Estimates, from a fitted model

For each compound: ML-estimated elastic constant C12 [GPa]; ML-estimated melting point [K]; ML-estimated shear modulus [GPa]; ML-estimated formation enthalpy [eV/atom]
Ga3FeCo3Pd9: 134 1291 62 -0.36
Sr(HSe)2: 16.3 756 9 -1.0
LuCu: 58 1352 39 -0.24
Sm21Ta8Sn7N12: 66 1989 62 -1.1
Mn1.49Si0.51: 167 1586 78 -0.26
Mn2S: 51 1392 55 -0.52
RhBr3: 17.2 730 13 -0.59
Cr0.29Ni0.71: 146 1542 100 0.00
PbKF3: 19.7 883 13 -2.6
Zn1.2Ca1.8B2O6: 94 1444 43 -2.8
Ba0.95Mn0.05O2H2: 30.4 929 17 -1.9
SrZnS2: 38.9 1518 31 -1.7
Sm0.13Y4.87Rh: 35.4 1294 22 -0.38
Nb0.9Ta0.1: 131 2655 39 -0.05
SrSe3: 35.1 1073 22 -1.1
H0.2Pt0.8: 225 1431 64 0.07